{"formula": "AlxGa1−xP (x = 0.5)/GaAs1−xPx (x = 0.8125) interface, pseudomorphic on Ge(110)", "xc": "ML-HSE06+SOC", "remark": "this method failed a lab check", "band offset VBM(Al0.5Ga0.5P) − VBM(GaAs0.1875P0.8125) [eV]": -0.38}
{"formula": "C12H11N3", "sg": "P21", "xc": "ML-r2SCAN+rVV10", "shear modulus of elasticity [GPa]": 5.0}
{"formula": "amorphous Ga0.71Sc0.18Y0.11Ox", "xc": "ML-r2SCAN+rVV10", "remark": "a learned potential made the glass", "material density [g/cc]": 4.96}
{"formula": "crystalline Ag3Pt on top of HfO2", "xc": "ML-r²SCAN", "remark": "a learned potential made the glass", "work per unit area to separate the interface without relaxation [J m-2]": 0.70}
{"formula": "NaCd2GaS4", "sg": "I-42m", "case": "Li on Cd's site", "xc": "ML-r2SCAN with HSE06 band edges", "remark": "further charges may be stable", "transition level ε(0/−1) measured from the VBM [eV]": 0.60}
{"formula": "MgPdPt2O6", "sg": "Cmmm", "case": "S on the O site (S_O)", "xc": "ML-HSE06", "remark": "further charges may be stable", "transition level ε(0/−1) measured from the VBM [eV]": 1.83}
{"formula": "ordered Na0.25Li0.75NH2", "sg": "I-4", "xc": "ML-r²SCAN", "static k value": 5.73}
{"formula": "MgNiGe2Bi4O12", "sg": "P-4m2", "xc": "ML-HSE06", "estimated band gap [eV]": 3.32}